Estimated by a model fitted to DFT

{"formula": "monoclinic HfO2", "sg": "P21/c", "case": "Ca on Hf's site next to P on O's site", "xc": "estimated HSE", "remark": "shallow levels aren't counted", "(+/-) charge transition level above the VBM [eV]": 2.96}
{"formula": "ZrO2", "sg": "P21/c", "case": "Si migration by the interstitial mechanism, monoclinic, charge -2", "xc": "estimated HSE", "migration barrier [eV]": 1.95}
{"formula": "α-quartz GeO2", "sg": "P3121", "case": "In on Ge's site next to interstitial H", "xc": "surrogate HSE", "remark": "shallow levels aren't counted", "(+/0) charge transition level below the CBM [eV]": 4.94}
{"formula": "α-quartz silicon(IV) oxide", "case": "F–Te defect pair (F(i)–Te(O))", "xc": "ML-estimated HSE", "remark": "shallow levels aren't counted", "(+/0) charge transition level above the VBM [eV]": 3}
{"formula": "wurtzite beryllium monoxide", "case": "Si–C defect pair (Si(Be)–C(O))", "xc": "surrogate HSE", "remark": "shallow levels aren't counted", "(5+/4+) charge transition level below the CBM [eV]": 9.18}
{"formula": "alpha-Al2O3", "sg": "R-3c", "case": "Zn on Al's site next to interstitial Cr", "xc": "ML-estimated HSE", "remark": "shallow levels aren't counted", "(-/2-) charge transition level below the CBM [eV]": 0.29}
{"formula": "monoclinic gallium sesquioxide", "case": "Hf–Fe defect pair (Hf(Ga)–Fe(Ga))", "xc": "ML-HSE", "complex binding energy (Fermi level at the host's own trapped hole's level, positive if bound) [eV]": -0.34}
{"formula": "elemental silicon (Si)", "case": "N–vacancy defect pair (N(i)–V(Si))", "xc": "surrogate HSE", "remark": "shallow levels aren't counted", "(+/0) charge transition level above the VBM [eV]": 0.29}